Surrogate-model predictions

ML-predicted HSE06 gives interstitial Co atoms [0] in zinc-blende ZnTe a migration barrier of 0.25 eV.